{"formula": "Rh₆Al₅ (0 4 1) surface", "sg": "Cmmm, #65", "xc": "ML-DFT (r2SCAN)", "electron work function [eV]": 4.58}
{"formula": "CoCu", "sg": "Pmma, #51", "xc": "ML-DFT (r2SCAN)", "formation energy per atom [eV/atom]": 0.10}
{"formula": "Ba₂₆Ag₅SnPt₁₅", "sg": "Pm, #6", "xc": "ML-DFT (r2SCAN)", "ω_p [eV]": 1.41}
{"formula": "crystalline Ag₃Mn deposited on a-ZrO₂", "xc": "ML-DFT (r2SCAN)", "remark": "a learned potential made the glass", "unrelaxed W_sep [J m-2]": 0.81}
{"formula": "Ca₄ReGa", "sg": "C2/c, #15", "xc": "ML-DFT (r2SCAN)", "ω_p [eV]": 2.13}
{"formula": "CsHf₄Zr₆As₈Te₄ (112̄0) surface", "sg": "R3m, #160", "xc": "ML-DFT (r2SCAN)", "E_surf [J m-2]": 0.96}
{"formula": "F4̄3m ZnSe (110)/I4/mmm In (110) interface, lattice match 3", "xc": "ML-r2SCAN+rVV10", "remark": "this method failed a lab check", "work of separation [J m-2]": 0.59}
{"formula": "NbSn deposited on a-ZrO₂, with 4.5 O/nm² at the interface", "xc": "ML-DFT (r2SCAN)", "remark": "a learned potential made the glass", "unrelaxed W_sep [J m-2]": 2.38}
{"formula": "amorphous Al–Hf–Zn–O–N (24.5 at.% Al, 10 at.% Hf, 7.1 at.% Zn, 48 at.% O and 10.5 at.% N)", "xc": "ML-r2SCAN+rVV10", "remark": "a learned potential made the glass", "ΔE_form [eV/atom]": -2.77}
{"formula": "Be₅SeS₄ (1 1 4) surface", "sg": "I4/mmm, #139", "xc": "ML-DFT (r2SCAN)", "E_surf [J m-2]": 0.51}
{"formula": "Co (0001) coating on Mo-terminated cubic perovskite-type SrMoO₃ (001)", "xc": "ML-r2SCAN+rVV10", "remark": "this method failed a lab check", "work of separation [J m-2]": 2.32}
{"formula": "Hf₂ScTi₅CuP", "sg": "P6₃/mmc, #194", "xc": "ML-DFT (r2SCAN)", "intrinsic resistivity at 300 K [μΩ-cm]": 100}
{"formula": "Ni₂SnO₄", "sg": "Fd3̄m, #227", "xc": "ML-r2SCAN, quasi-harmonic to first order", "mean linear thermal expansion coefficient at 300 K from r2SCAN [ppm/K]": 5.6}
{"formula": "Ag", "sg": "P6₃/mmc, #194", "case": "dilute limit of Bi doping", "xc": "ML-DFT (r2SCAN)", "solution enthalpy referenced to the pure solute element [eV]": 0.52}
{"formula": "BaK₂MgV₂O₈", "sg": "P3̄, #147", "case": "v_O defect", "xc": "ML-r2SCAN with HSE06 band edges", "remark": "further charges may be stable", "trap level E_t − E_v (0/-1) [eV]": 5.00}
{"formula": "Sr₃Ge₂O₇", "sg": "I4/mmm, #139", "case": "at 300 K", "xc": "ML-DFT (r2SCAN)", "lattice contribution to thermal conductivity in the isotopically pure limit [W/(m K)]": 7.9}